Output of a DFT surrogate for known or invented materials (not simulated directly).

compound; symmetry; theory; longitudinal piezoelectric g constant maximised over direction [mV m/N]
ordered Na0.875Li0.125F; P4_2, #77; ML-r²SCAN; 27
LiPdBF6; P1, #1; ML-r²SCAN; 232
Ba3SnS4; Pmm2; ML-r²SCAN+rVV10 and r²SCAN; 68
cadmium barium sulfide (Cd4BaS5); R3m, #160; ML-r²SCAN; 111
Fr2IF3; C222_1, #20; ML-r²SCAN; 56
thallium vanadium oxide (Tl2V5O13); I4mm, #107; ML-r²SCAN+U and HSE06; 121
tungsten tetrachloride oxide (WOCl4); I4, #79; ML-r²SCAN+rVV10 and r²SCAN; 230
barium cadmium gold arsenide (BaCdAuAs); F-43m, #216; ML-r²SCAN+rVV10 and r²SCAN; 27
In3Bi3As2S12; P63mc; ML-r²SCAN+rVV10 and r²SCAN; 82
YSrAsO; P6_3mc, #186; ML-r²SCAN; 57
iron cadmium aluminum oxide (Fe3CdAl8O16); P-4m2, #115; ML-r²SCAN+U and HSE06; 5
yttrium zinc aluminum selenide (YZn2AlSe5); R3m, #160; ML-r²SCAN; 38